Estimates from a network trained on simulations for real and hypothetical materials.

* Ho$_{4}$Al$_{9}$Si$_{2}$Ni$_{5}$ (No. 65): ML-r2SCAN mean interband ε2 from 800 to 2500 nm 35.1
* In$_{2}$Nb$_{9}$Ca$_{3}$ (No. 71): ML-r2SCAN mean interband ε2 from 800 to 2500 nm 46.3
* Sc$_{4}$ON$_{3}$ (No. 221): ML-r2SCAN mean interband ε2 from 800 to 2500 nm 1.9
* Au$_{8}$Pd$_{18}$Ag$_{3}$NiLa$_{6}$ (No. 12): ML-r2SCAN mean interband ε2 from 800 to 2500 nm 35.7